- largely disordered TaY gate on ZrO2: ML-r²SCAN (remark: a learned potential made the glass) unrelaxed work of separation 4.8 J/m²
- Ti(0001)–ZnTiO3(10−14) interface: ML-r²SCAN+rVV10 with HSE06 band edges electron barrier 0.9 eV